Surrogate-model predictions

Fm-3m yttrium dodecaboride (110) grown on Fm-3m scandium dodecaboride (110)
functional: estimated r2SCAN+rVV10
work of separation (WoS): 6.33 J m⁻²

P6_3/mmc holmium(10-10) grown on R-3m Ca2PI(0001)
functional: estimated r2SCAN+rVV10
remark: this method failed a lab check: work of separation
work of separation (WoS): 0.5 J m⁻²

I4/mmm TaNi2(110) grown on R-3c indium fluoride (10-11)
functional: estimated r2SCAN+rVV10
remark: this method failed a lab check: work of separation
work of separation (WoS): 2.26 J m⁻²

P6/mmm NbAu2(10-10) on C2/m As2Te3(001)
functional: estimated r2SCAN+rVV10
remark: this method failed a lab check: work of separation
work of separation (WoS): 2.86 J m⁻²

Fm-3m HfN(100) on Fm-3m BaS(100)
functional: estimated r2SCAN+rVV10
remark: this method failed a lab check: work of separation
work of separation (WoS): 0.86 J m⁻²

I4/mmm NbGa3(101) grown on Pnma dinickel germanide (001)
functional: estimated r2SCAN+rVV10
work of separation (WoS): 3.51 J m⁻²

Fm-3m SrS(100) on P63/mmc SrAgP(10-10)
functional: estimated r2SCAN+rVV10
work of separation (WoS): 0.7 J m⁻²

I41md NbAs(001) on P-3m1 SnSe2(0001)
functional: estimated r2SCAN+rVV10
remark: this method failed a lab check: work of separation
work of separation (WoS): 3.42 J m⁻²

I4_1/amd Zr9S2(001) grown on Pm-3n Mo3Ge(100)
functional: estimated r2SCAN+rVV10
work of separation (WoS): 4.53 J m⁻²

aluminum(001)/ruthenium diboride-structured ruthenium diboride (210) interface
functional: estimated r2SCAN+rVV10
remark: this method has passed no lab check, and failed one on pairs that react
interfacial cleavage energy: 2.75 J m⁻²

rhodium(001)/TaN-ended ε-Fe2N-structured ditantalum nitride (11−21) interface
functional: estimated r2SCAN+rVV10
remark: this method has passed no lab check, and failed one on pairs that react
interfacial cleavage energy: 5.67 J m⁻²

Fd-3m LuIr2(111) on P4/mbm RbAlF4(100)
functional: estimated r2SCAN+rVV10
remark: this method failed a lab check: work of separation
work of separation (WoS): 0.94 J m⁻²

I41md NbP(001) on I4/mcm Fe2B(001)
functional: estimated r2SCAN+rVV10
work of separation (WoS): 4.76 J m⁻²

I4/mcm dicobalt boride (101) grown on Fm-3m gold(100)
functional: estimated r2SCAN+rVV10
work of separation (WoS): 3.14 J m⁻²

C2/c tantalum pentoxide (111) grown on I-42m Zr3GeO8(001)
functional: estimated r2SCAN+rVV10
work of separation (WoS): 1.51 J m⁻²

Fm-3m dysprosium dihydride (111) grown on I4/mmm Ca4As2O(001)
functional: estimated r2SCAN+rVV10
remark: this method failed a lab check: work of separation
work of separation (WoS): 0.78 J m⁻²

Fm-3m Co2MnSn(111) grown on P2_12_12_1 barium metasilicate (001)
functional: estimated r2SCAN+rVV10
remark: this method failed a lab check: work of separation
work of separation (WoS): 1.08 J m⁻²

Pm-3m NdCd(111) on Fm-3m AcH2(111)
functional: estimated r2SCAN+rVV10
work of separation (WoS): 1.45 J m⁻²

I4/mmm TaNi2(110) grown on P6_3/mmc lithium phosphide (10-10)
functional: estimated r2SCAN+rVV10
remark: this method failed a lab check: work of separation
work of separation (WoS): 2.09 J m⁻²

osmium(0001)/litharge-structured tin monoxide (001) interface
functional: estimated r2SCAN+rVV10
remark: this method failed a lab check: a work of adhesion's change between two substrates
interfacial cleavage energy: 1.72 J m⁻²

R-3m bismuth(0001) grown on P6_3/m silicon nitride (10-10)
functional: estimated r2SCAN+rVV10
remark: this method failed a lab check: work of separation
work of separation (WoS): 0.93 J m⁻²

P-6m2 tungsten carbide (11-20) grown on I-42d copper indium sulfide (103)
functional: estimated r2SCAN+rVV10
remark: this method failed a lab check: work of separation
work of separation (WoS): 2.74 J m⁻²

Cmcm FeAl6(111) grown on Pm-3n trimolybdenum silicide (100)
functional: estimated r2SCAN+rVV10
work of separation (WoS): 4.31 J m⁻²

Im-3m sodium(100) grown on F-43m yttrium platinum antimonide (100)
functional: estimated r2SCAN+rVV10
remark: this method failed a lab check: work of separation
work of separation (WoS): 0.95 J m⁻²